CCdN2 (R-3m, no. 166), Cu interstitial (Cu_i), under the most favorable growth conditions for the defect by ML-r2SCAN with HSE06 band edges (remark: further charges may be stable) => formation energy E_f of the defect with charge -1 for a Fermi level at the top of the valence band 6.30 eV
Mg16PS15 (Fmm2, no. 42), Mg antisite on the P site (Mg_P), under the most favorable growth conditions for the defect by ML-r2SCAN+rVV10 with HSE06 band edges (remark: further charges may be stable) => formation energy E_f of the defect with charge -1 for a Fermi level at the top of the valence band 3.88 eV
ZnSnSbAs (Cc), Si on As's site, in the growth that favours it most by ML-r2SCAN+rVV10 with HSE06 band edges (remark: further charges may be stable) => formation energy E_f of the defect with charge -1 for a Fermi level at the top of the valence band 1.00 eV
strontium magnesium copper arsenide Sr3Mg2Cu2As4 (P-3m1, no. 164), Al dopant on a Mg site (Al_Mg), under the most favorable growth conditions for the defect by ML-r2SCAN with HSE06 band edges (remark: further charges may be stable) => formation energy E_f of the defect with charge -1 for a Fermi level at the top of the valence band 2.16 eV
SnSe2 (Ibam), N on Sn's site, in the growth that favours it most by ML-r2SCAN+rVV10 with HSE06 band edges (remark: further charges may be stable) => formation energy E_f of the defect with charge -1 for a Fermi level at the top of the valence band 4.41 eV
strontium gallium arsenide SrGa2As2 (P2/m, no. 10), O dopant on an As site (O_As), under the most favorable growth conditions for the defect by ML-r2SCAN with HSE06 band edges (remark: further charges may be stable) => formation energy E_f of the defect with charge -1 for a Fermi level at the top of the valence band 2.40 eV
Mg2Ga2O5 (P-1), Zn on Mg's site, in the growth that favours it most by ML-r2SCAN with HSE06 band edges (remark: further charges may be stable) => formation energy E_f of the defect with charge -1 for a Fermi level at the top of the valence band 5.80 eV
CdCu2GeS4 (I-4, no. 82), Cd vacancy defect (Vac_Cd), under the most favorable growth conditions for the defect by ML-r2SCAN+rVV10 with HSE06 band edges (remark: further charges may be stable) => formation energy E_f of the defect with charge -1 for a Fermi level at the top of the valence band 2.05 eV
Au2O6Te (P21/c, no. 14), O antisite on the Au site (O_Au), under the most favorable growth conditions for the defect by ML-r2SCAN with HSE06 band edges (remark: further charges may be stable) => formation energy E_f of the defect with charge -1 for a Fermi level at the top of the valence band 5.42 eV
calcium zirconium oxide Ca6ZrO8 (Fm-3m, no. 225), Ca vacancy defect (Vac_Ca), under the most favorable growth conditions for the defect by ML-r2SCAN with HSE06 band edges (remark: further charges may be stable) => formation energy E_f of the defect with charge -1 for a Fermi level at the top of the valence band 4.93 eV
barium mercury platinum oxide Ba3HgPtO6 (R-3c, no. 167), N dopant on an O site (N_O), under the most favorable growth conditions for the defect by ML-r2SCAN with HSE06 band edges (remark: further charges may be stable) => formation energy E_f of the defect with charge -1 for a Fermi level at the top of the valence band 5.69 eV
GaAl4Sb5 (Imm2), Co on Ga's site, in the growth that favours it most by ML-r2SCAN+rVV10 with HSE06 band edges (remark: further charges may be stable) => formation energy E_f of the defect with charge -1 for a Fermi level at the top of the valence band 2.25 eV
Ge2SiS4 (P21/c), interstitial H, in the growth that favours it most by ML-r2SCAN+rVV10 with HSE06 band edges (remark: further charges may be stable) => formation energy E_f of the defect with charge -1 for a Fermi level at the top of the valence band 3.02 eV
Hf-Ru-Pd-Bi compound Hf2RuPdBi2 (I-42d, no. 122), H interstitial (H_i), under the most favorable growth conditions for the defect by ML-r2SCAN with HSE06 band edges (remark: further charges may be stable) => formation energy E_f of the defect with charge -1 for a Fermi level at the top of the valence band 2.16 eV
rubidium bismuth sulfide RbBiS2 (P-1, no. 2), F dopant on a S site (F_S), under the most favorable growth conditions for the defect by ML-r2SCAN+rVV10 with HSE06 band edges (remark: further charges may be stable) => formation energy E_f of the defect with charge -1 for a Fermi level at the top of the valence band 2.90 eV
ordered CdTe0.25Se0.75 (R3m, no. 160), Cl dopant on a Te site (Cl_Te), under the most favorable growth conditions for the defect by ML-r2SCAN+rVV10 with HSE06 band edges (remark: further charges may be stable) => formation energy E_f of the defect with charge -1 for a Fermi level at the top of the valence band 2.11 eV
BiSc(AlO3)2 (R-3), Rh on Al's site, in the growth that favours it most by ML-r2SCAN with HSE06 band edges (remark: further charges may be stable) => formation energy E_f of the defect with charge -1 for a Fermi level at the top of the valence band 3.69 eV
CdZnTe2 (R3m), Al on Zn's site, in the growth that favours it most by ML-r2SCAN+rVV10 with HSE06 band edges (remark: further charges may be stable) => formation energy E_f of the defect with charge -1 for a Fermi level at the top of the valence band 3.06 eV
Al2O5Si (P-1, no. 2), H interstitial (H_i), under the most favorable growth conditions for the defect by ML-r2SCAN with HSE06 band edges (remark: further charges may be stable) => formation energy E_f of the defect with charge -1 for a Fermi level at the top of the valence band 8.13 eV
Ag2BGaTe4 (I-4, no. 82), Be dopant on a B site (Be_B), under the most favorable growth conditions for the defect by ML-r2SCAN with HSE06 band edges (remark: further charges may be stable) => formation energy E_f of the defect with charge -1 for a Fermi level at the top of the valence band 0.46 eV
lanthanum gallium oxide LaGaO3 (P63/m, no. 176), La vacancy defect (Vac_La), under the most favorable growth conditions for the defect by ML-r2SCAN with HSE06 band edges (remark: further charges may be stable) => formation energy E_f of the defect with charge -1 for a Fermi level at the top of the valence band 7.30 eV
CdHfS3 (Pnma), O on Hf's site, in the growth that favours it most by ML-r2SCAN with HSE06 band edges (remark: further charges may be stable) => formation energy E_f of the defect with charge -1 for a Fermi level at the top of the valence band 4.20 eV
scandium aluminum oxide ScAlO3 (Pnma, no. 62), Zn dopant on a Sc site (Zn_Sc), under the most favorable growth conditions for the defect by ML-r2SCAN with HSE06 band edges (remark: further charges may be stable) => formation energy E_f of the defect with charge -1 for a Fermi level at the top of the valence band 3.15 eV
ordered Mg0.5Zn0.5O (Pmc21, no. 26), F dopant on an O site (F_O), under the most favorable growth conditions for the defect by ML-r2SCAN with HSE06 band edges (remark: further charges may be stable) => formation energy E_f of the defect with charge -1 for a Fermi level at the top of the valence band 5.98 eV